Estimates from a network trained on simulations for known or invented materials (not first-principles results):

Within ML-r2SCAN+rVV10, amorphous Te0.8Na0.2O1.7 (remark: a learned potential made the glass) is found to have a density of 5.27 g/cm³. amorphous Zn0.37Si0.3W0.19Sn0.14O1.82 was studied in ML-r2SCAN+rVV10 (remark: a learned potential made the glass), where its density equals 4.94 g/cm³. amorphous Ta0.46Bi0.36Hf0.18O2.05 was studied in ML-r2SCAN+rVV10 (remark: a learned potential made the glass), where its density equals 8.46 g/cm³. amorphous Te0.72S0.2Ge0.08 was studied in ML-r2SCAN+rVV10 (remark: a learned potential made the glass), where its density equals 5.09 g/cm³. amorphous Hf0.45Sr0.22Ti0.18Al0.15O1.7 was studied in ML-r2SCAN+rVV10 (remark: a learned potential made the glass), where its density equals 6.46 g/cm³. amorphous Ti0.61Al0.27Si0.12O1.86 was studied in ML-r2SCAN+rVV10 (remark: a learned potential made the glass), where its density equals 3.51 g/cm³. Within ML-DFT (r2SCAN), amorphous Ti0.61Ge0.39 (remark: a learned potential made the glass) is found to have a density of 5.41 g/cm³. amorphous Se0.36Sb0.32As0.32 was studied in ML-r2SCAN+rVV10 (remark: a learned potential made the glass), where its density equals 5.22 g/cm³. amorphous Co0.8B0.14Sc0.06 was studied in ML-DFT (r2SCAN) (remark: a learned potential made the glass), where its density equals 7.97 g/cm³. amorphous Ta69Al21Zr10 oxide was studied in ML-r2SCAN+rVV10 (remark: a learned potential made the glass), where its density equals 6.73 g/cm³. Within ML-DFT (r2SCAN), amorphous Fe0.67P0.25Mo0.08 (remark: a learned potential made the glass) is found to have a density of 7.25 g/cm³. amorphous Lu43Zr33Hf24 oxide was studied in ML-r2SCAN+rVV10 (remark: a learned potential made the glass), where its density equals 8.04 g/cm³. amorphous Sb53Si26Sn21 oxide was studied in ML-r2SCAN+rVV10 (remark: a learned potential made the glass), where its density equals 4.97 g/cm³. amorphous Si79B21 oxynitride with 80% N was studied in ML-r2SCAN+rVV10 (remark: a learned potential made the glass), where its density equals 2.81 g/cm³. amorphous Fe0.71B0.25Hf0.04 was studied in ML-DFT (r2SCAN) (remark: a learned potential made the glass), where its density equals 7.82 g/cm³. Within ML-r2SCAN+rVV10, amorphous Al0.67Y0.31Zr0.02O1.51 (remark: a learned potential made the glass) is found to have a density of 3.91 g/cm³. Within ML-r2SCAN+rVV10, amorphous Zn0.65W0.24Ga0.11O1.54 (remark: a learned potential made the glass) is found to have a density of 5.91 g/cm³. Within ML-r2SCAN+rVV10, amorphous boron silicon oxynitride (Si/(B+Si) = 0.46, N/(N+O) = 0.5) (remark: a learned potential made the glass) is found to have a density of 2.26 g/cm³. amorphous Ga0.32Sb0.24Se0.23Cu0.21 was studied in ML-r2SCAN+rVV10 (remark: a learned potential made the glass), where its density equals 5.71 g/cm³. Within ML-r2SCAN+rVV10, amorphous Se0.48Ge0.29Ga0.23 (remark: a learned potential made the glass) is found to have a density of 4.87 g/cm³. Within ML-r2SCAN+rVV10, amorphous Ga0.82Zn0.18O1.41 (remark: a learned potential made the glass) is found to have a density of 5.24 g/cm³. Within ML-r2SCAN+rVV10, amorphous Bi15Se85 (remark: a learned potential made the glass) is found to have a density of 4.87 g/cm³. amorphous Ba0.51Zr0.49O1.49 was studied in ML-r2SCAN+rVV10 (remark: a learned potential made the glass), where its density equals 5.27 g/cm³. Within ML-r2SCAN+rVV10, amorphous silicon zirconium lanthanum oxynitride (Zr/(Si+Zr+La) = 0.19, La/(Si+Zr+La) = 0.15, N/(N+O) = 0.3) (remark: a learned potential made the glass) is found to have a density of 3.89 g/cm³. Within ML-DFT (r2SCAN), amorphous Fe0.51Co0.28P0.21 (remark: a learned potential made the glass) is found to have a density of 7.44 g/cm³. amorphous germanium aluminum oxynitride (Al/(Ge+Al) = 0.13, N/(N+O) = 0.39) was studied in ML-r2SCAN+rVV10 (remark: a learned potential made the glass), where its density equals 4.32 g/cm³. Within ML-r2SCAN+rVV10, amorphous Sn34Ga13Se41Te12 (remark: a learned potential made the glass) is found to have a density of 5.38 g/cm³. amorphous Ga88Zn12 oxynitride with 43% N was studied in ML-r2SCAN+rVV10 (remark: a learned potential made the glass), where its density equals 5.30 g/cm³. Within ML-r2SCAN+rVV10, amorphous Sr65Al28Hf7 oxide (remark: a learned potential made the glass) is found to have a density of 4.52 g/cm³. Within ML-r2SCAN+rVV10, amorphous Ti0.61Y0.39O1.8 (remark: a learned potential made the glass) is found to have a density of 4.50 g/cm³. Within ML-r2SCAN+rVV10, amorphous Si56Li33B11 oxide (remark: a learned potential made the glass) is found to have a density of 2.28 g/cm³. Within ML-r2SCAN+rVV10, amorphous Fe97Ga3 oxynitride with 45% N (remark: a learned potential made the glass) is found to have a density of 5.33 g/cm³.